Machine-learning estimates, not calculations

Within ML-predicted r2SCAN+rVV10, cubic CsAu(110) covered by orthorhombic V3B4(001) (remark: this method failed a lab check: work of separation) is found to have a work of separation of 1.34 J/m².